Machine-learning estimates, not calculations

## hexagonal ScTe(10-11)/cubic LuPd(110)
ML-r2SCAN+rVV10 results
ideal work of separation (W_sep): 1.65 J/m²